ML estimates for materials that may not exist (not simulated directly):

ML-r²SCAN run on RhSi on ZnSe(001) finished: interfacial energy σ = 1.62 J/m^2